Learned estimates of DFT results for possibly hypothetical materials

rhombohedral Be3Mo (space group R-3m, No. 166) | ML-DFT-r2SCAN | spectral width of the indefinite-permittivity range: 0.000 eV
triclinic C20H18CdCl2O10 (space group P-1, No. 2) | ML-r2SCAN+rVV10 shifted to the HSE06 gap | Δn at 589 nm: 0.48
orthorhombic ZrSr6Se8 (space group Imm2, No. 44) | ML-r2SCAN and r2SCAN+rVV10 | lattice contribution to the permittivity ε_latt: 7.8
tetragonal Pb3SnLa4N8O2 (space group I4_122, No. 98), evaluated at temperature T = 300 K | ML-DFT-r2SCAN | heat-capacity-weighted anharmonic phonon linewidth as a percentage of frequency: 3.24